Predictions of a model fitted to DFT (not simulated directly):

Calculations on Y replacing Ga (Y_Ga) in cubic ordered In₀.₁₂₅Ga₀.₈₇₅As (space group F-43m) (at the defect's most favorable μ limit) with ML-r²SCAN with HSE06 band edges (remark: further charges may be stable) yield an E_form (EF at midgap) of 2.01 eV.
Calculations on a vacancy on the O sublattice (V_O) in rhombohedral Na₃BO₃ (space group R-3c) (at the defect's most favorable μ limit) with ML-r²SCAN with HSE06 band edges (remark: further charges may be stable) yield an E_form (EF at midgap) of 0.95 eV.
Calculations on Mg replacing La (Mg_La) in cubic La₂GeSe₄ (space group Fd-3m) with an ML model of the study of a defect (r²SCAN+rVV10, against HSE06's band edges) (remark: further charges may be stable) yield a defect formation energy at mid-gap under the most favorable growth conditions of 0.42 eV.
With ML-r²SCAN with HSE06 band edges, we obtain for As replacing S (As_S) in orthorhombic IrS₂ (space group Pnma) (at the defect's most favorable μ limit) (remark: further charges may be stable) an E_form (EF at midgap) of 0.53 eV.
With ML-r²SCAN with HSE06 band edges, we obtain for Se replacing S (Se_S) in trigonal Li₄P₂S₆ (space group P-3m1) (at the defect's most favorable μ limit) (remark: further charges may be stable) an E_form (EF at midgap) of 0.06 eV.
Calculations on P on As's site in Ga8PAs7 (space group F-43m) (in the growth that favours it most) with ML-r²SCAN with HSE06 band edges (remark: further charges may be stable) yield an E_form (EF at midgap) of -0.01 eV.
Calculations on Cu replacing Bi (Cu_Bi) in rhombohedral Bi₃ScO₆ (space group R-3) (at the defect's most favorable μ limit) with ML-r²SCAN with HSE06 band edges (remark: further charges may be stable) yield an E_form (EF at midgap) of 0.47 eV.
With ML-r²SCAN with HSE06 band edges, we obtain for a vacancy on the Ba sublattice (V_Ba) in tetragonal CuBa₂GaS₄ (space group I-4) (at the defect's most favorable μ limit) (remark: further charges may be stable) an E_form (EF at midgap) of -0.10 eV.
Calculations on Se on Sb's site in ScPtSb (space group F-43m) (in the growth that favours it most) with ML-r²SCAN with HSE06 band edges (remark: further charges may be stable) yield an E_form (EF at midgap) of 1.91 eV.
With ML-r²SCAN with HSE06 band edges, we obtain for Sc on Y's site in NaYO2 (space group R-3m) (in the growth that favours it most) (remark: further charges may be stable) an E_form (EF at midgap) of 0.10 eV.
With ML-r²SCAN with HSE06 band edges, we obtain for Y replacing La (Y_La) in tetragonal La₂Ag₂S₂TeSe (space group P4mm) (at the defect's most favorable μ limit) (remark: further charges may be stable) an E_form (EF at midgap) of 0.26 eV.
Calculations on a vacancy on the Sr sublattice (V_Sr) in monoclinic Sr₂ZnMoO₆ (space group C2) (at the defect's most favorable μ limit) with ML-r²SCAN with HSE06 band edges (remark: further charges may be stable) yield an E_form (EF at midgap) of 2.51 eV.
With ML-r²SCAN with HSE06 band edges, we obtain for an As-on-Mg antisite defect (As_Mg) in tetragonal BaLaMgAsO₆ (space group P4₂/mmc) (at the defect's most favorable μ limit) (remark: further charges may be stable) an E_form (EF at midgap) of 0.73 eV.
Calculations on Cl replacing O (Cl_O) in trigonal AlSiO₃ (space group P-31m) (at the defect's most favorable μ limit) with ML-r²SCAN with HSE06 band edges (remark: further charges may be stable) yield an E_form (EF at midgap) of 2.50 eV.
With ML-r²SCAN with HSE06 band edges, we obtain for Cs replacing Sr (Cs_Sr) in rhombohedral SrCN₂ (space group R-3m) (at the defect's most favorable μ limit) (remark: further charges may be stable) an E_form (EF at midgap) of 2.06 eV.
Calculations on a vacancy on the Sc sublattice (V_Sc) in orthorhombic Ca₅Sc₄In₂O₁₄ (space group Ccc2) (at the defect's most favorable μ limit) with ML-r²SCAN with HSE06 band edges (remark: further charges may be stable) yield an E_form (EF at midgap) of 1.87 eV.
Calculations on Na on Sb's site in Na3Cd2SbO6 (space group Fddd) (in the growth that favours it most) with ML-r²SCAN with HSE06 band edges (remark: further charges may be stable) yield an E_form (EF at midgap) of 4.64 eV.
With ML-r²SCAN with HSE06 band edges, we obtain for Sc on Au's site in ScAuSn (space group F-43m) (in the growth that favours it most) (remark: further charges may be stable) an E_form (EF at midgap) of 3.69 eV.
With ML-r²SCAN with HSE06 band edges, we obtain for a vacancy on the Au sublattice (V_Au) in cubic Dy₃Au₃P₄ (space group I-43d) (at the defect's most favorable μ limit) (remark: further charges may be stable) an E_form (EF at midgap) of 0.24 eV.
With ML-r²SCAN with HSE06 band edges, we obtain for vanadium replacing Cr in monoclinic Ca₄Cr₃Cu₄WS₁₂ (space group P2₁) (at the defect's most favorable μ limit) (remark: further charges may be stable) an E_form (EF at midgap) of 0.34 eV.
With an ML model of the study of a defect (r²SCAN, against HSE06's band edges), we obtain for interstitial H in SrCa2SnTe4 (space group Fmm2) (remark: further charges may be stable) a defect formation energy at mid-gap under the most favorable growth conditions of 1.70 eV.
With ML-r²SCAN+rVV10 with HSE06 band edges, we obtain for a vacancy on the Zn sublattice (V_Zn) in tetragonal ordered ZnSe₀.₅S₀.₅ (space group P-4m2) (at the defect's most favorable μ limit) (remark: further charges may be stable) an E_form (EF at midgap) of 1.12 eV.
Calculations on an O self-interstitial (Oᵢ) in rhombohedral ordered Ga₁.₅Al₀.₅O₃ (space group R-3) (at the defect's most favorable μ limit) with ML-r²SCAN with HSE06 band edges (remark: further charges may be stable) yield an E_form (EF at midgap) of 4.28 eV.
Calculations on F replacing O (F_O) in orthorhombic Al₂TiO₅ (space group Cmcm) (at the defect's most favorable μ limit) with ML-r²SCAN with HSE06 band edges (remark: further charges may be stable) yield an E_form (EF at midgap) of -0.84 eV.
Calculations on a Zn-on-Ba antisite defect (Zn_Ba) in rhombohedral Ba₃ZnSnO₆ (space group R-3c) (at the defect's most favorable μ limit) with ML-r²SCAN with HSE06 band edges (remark: further charges may be stable) yield an E_form (EF at midgap) of 1.64 eV.
Calculations on Cl replacing O (Cl_O) in rhombohedral Be₂Al₈SiO₁₆ (space group R3m) (at the defect's most favorable μ limit) with ML-r²SCAN with HSE06 band edges (remark: further charges may be stable) yield an E_form (EF at midgap) of 2.07 eV.
With ML-r²SCAN with HSE06 band edges, we obtain for Mg on In's site in In2TiO5 (space group Pnma) (in the growth that favours it most) (remark: further charges may be stable) an E_form (EF at midgap) of 1.19 eV.
Calculations on Os on Sb's site in GaSb (space group P63mc) (in the growth that favours it most) with ML-r²SCAN+rVV10 with HSE06 band edges (remark: further charges may be stable) yield an E_form (EF at midgap) of 2.32 eV.
Calculations on a vacancy on the Ca sublattice (V_Ca) in rhombohedral CaCdSe₂ (space group R-3m) (at the defect's most favorable μ limit) with ML-r²SCAN with HSE06 band edges (remark: further charges may be stable) yield an E_form (EF at midgap) of 0.37 eV.
Calculations on interstitial H in SnPO3F (space group P21/c) (in the growth that favours it most) with ML-r²SCAN+rVV10 with HSE06 band edges (remark: further charges may be stable) yield an E_form (EF at midgap) of 1.57 eV.
With ML-r²SCAN+rVV10 with HSE06 band edges, we obtain for a vacancy on the In sublattice (V_In) in orthorhombic InSi₂P (space group Pmn2₁) (at the defect's most favorable μ limit) (remark: further charges may be stable) an E_form (EF at midgap) of 2.80 eV.
With ML-r²SCAN with HSE06 band edges, we obtain for a S self-interstitial (Sᵢ) in tetragonal SrPt₂S₃ (space group P4₁2₁2) (at the defect's most favorable μ limit) (remark: further charges may be stable) an E_form (EF at midgap) of 1.37 eV.